Estimates, from a fitted model

Columns: ML-estimated band gap [electron-volts]; ML-estimated compression modulus [GPa]; ML-estimated formation enthalpy [eV/atom]; ML-estimated thermal conductivity [W m⁻¹ K⁻¹]
Mg13Si10H12O34F10: 8.14, 91, -2.9, 4.2
Te₀.₉Se₀.₁: 0.47, 20.3, -0.03, 1.3
Rb4CdI6: 4.11, 10.9, -1.5, 0.44
Cs₃In₃FeSn₆S₁₉: 2.12, 26.4, -0.78, 0.77
ScAgTe₂: 0.79, 46.8, -0.9, 1.0
Ba₃P₃.₂Si₀.₈: 1.33, 41.6, -1.1, 1.2
CaAsTe: 0.90, 41.1, -1.1, 1.5
Ba0.9Mg0.1RuO3: 0.27, 125, -2.1, 1.6